We used a machine-learned model to estimate what the named method would give for every value below; these are not calculations or measurements. Some random noise has been added.

Based on estimated DFT (r2SCAN), the interface segregation energy (lowest-energy interface site minus semiconductor bulk site) for a single As atom replacing Si at the interface that Si(001) forms with Zr5Pb3 (remark: an idealized interface) is estimated at -1.4 eV.
Modelling the vacancy-dopant cluster Se2In2V in diamond cubic Si (Fd-3m) (remark: all defects neutral) with estimated hybrid DFT (HSE06), one finds that the cumulative binding energy is 7.99 eV.
In the estimated r2SCAN+rVV10 description of an overlayer of Au(001) on Y2SiO5(-111) with 2.6 atoms of N per square nanometre at the buried interface (remark: this method failed a lab check: a work of adhesion's change between two substrates), the interfacial work of separation (both surfaces relaxed, impurity retained by the one that binds it more strongly) is 0.3 J m⁻².
Turning to calcium on a lattice site neighboring lanthanum on a lattice site in diamond cubic silicon (Fd-3m, No. 227), the estimated hybrid DFT (HSE06) association energy for neutral pair from neutral constituents (energy cost of separating the pair) amounts to about 2.3 eV.
For reference, the estimated DFT (r2SCAN) relaxed adhesion energy (work per area to split the interface, minimized over which surface keeps the impurity) for Ta(110)/AlF3(10-10) with S at 0.44 monolayer coverage between film and substrate (remark: not checked against measurements) is about 0.2 J m⁻².
The entry for a substitutional Sb impurity at the Ti site complexed with a Pt interstitial defect (Sb_{Ti}–Pt_{i}) in antiferrodistortive SrTiO3 records the estimated hybrid DFT (HSE06) association energy (> 0 is attractive) for neutral pair from neutral constituents as about 0.1 eV.
Estimated DFT (r2SCAN) impurity-modified work of separation for Ca(001) in contact with ScB2(10-11) across an interface containing 11.9 atoms of C per square nanometre (remark: not checked against measurements): 1.8 J m⁻².
Within estimated DFT (r2SCAN), the minimum segregation energy (interface minus semiconductor interior, at the most favourable site) for a substitutional N atom where Er3Si5 (AlB2 type with ordered vacancies) meets Ge(110) (remark: an idealized interface) comes to -2.23 eV.
The estimated DFT (r2SCAN) value of the work of separation for the Pd(001)/baddeleyite-type HfO2(-111) boundary decorated with Mg at an areal density of 8.4 nm^-2 (remark: not checked against measurements) is 1.3 J m⁻².
The estimated DFT (r2SCAN) data give the dopant segregation energy (positive if the dopant prefers the semiconductor interior to every interface site) for the As-on-Si substitution placed at the TaGe2-on-Si(110) interface (remark: an idealized interface) as -1.0 eV.
For Cl on P's site next to vanadium on Ga's site in zinc-blende GaP (F-43m), the binding energy (positive if they attract) (between neutral defects) at the estimated hybrid DFT (HSE06) level of theory is 0.7 eV.
Evaluating the solute segregation energy (energy with the dopant at its preferred interface site less that with it in the semiconductor) for Zn at a site normally held by Ge at the NbB (relaxed from COD 1511254)/Ge(111) interface (remark: an idealized interface) with estimated DFT (r2SCAN) gives -0.6 eV.
The estimated hybrid DFT (HSE06) association energy (neutral pair from neutral constituents, energy released on pairing) for a defect pair of an interstitial Ta atom and substitutional Mn on the Cu site in cuprite (dicopper oxide) is 0.77 eV.
For the Ir(001)/TiN(001) interface after the addition of 7.5 atoms/nm² of Mn (remark: this method has passed no lab check, and failed one on pairs that react), the estimated r2SCAN+rVV10 relaxed work of separation (impurity left on the energetically preferred surface) is 4.2 J m⁻².
We consider a Na_{i}-Cl_{As} pair in zinc blende aluminum arsenide (F-43m), for which the estimated hybrid DFT (HSE06) complex binding energy for neutral defects (isolated defects minus complex) is about 1.2 eV.
The estimated hybrid DFT (HSE06) E_b (neutral defects, energy cost of separating the pair) for a Co–P defect pair (Co_i–P_O) in rutile (TiO2) is about 1.6 eV.
System: the N interstitial at the LaCu2/Si(001) interface (remark: an idealized interface); functional: estimated DFT (r2SCAN); segregation energy per dopant atom: -1.90 eV.
The E_b for neutral defects (positive if bound) that estimated hybrid DFT (HSE06) assigns to tungsten replacing silicon complexed with interstitial copper (W_Si–Cu_i) in zinc-blende SiGe (ordered alloy) is about 1.59 eV.
